Estimates from a network trained on simulations for materials that may not exist (not simulated directly).

[ML-r2SCAN] Ta5Ru10GaB4 in P4/m: interband imaginary permittivity ε″ at 2 eV = 23.2
[ML-r2SCAN] Sn6FeGa2 in P-62m: interband imaginary permittivity ε″ at 2 eV = 32.9